compound; symmetry; method; direction-averaged phonon thermal conductivity of the isotopically pure crystal at 300 K from the Boltzmann transport equation with r2SCAN [W m⁻¹ K⁻¹]
Lu3SiO8; C2/m; ML-r2SCAN; 5.8